A fitted model's guesses for real and hypothetical materials (not calculations):

[ML-r2SCAN] CeH2Se (space group R3m): effective mass of electrons = 17 mₑ